At the ML-r²SCAN level, the (110) face of SiO2 (Pn-3m, No. 224) (from the bulk band edges) shows an ionization potential of 9.5 eV.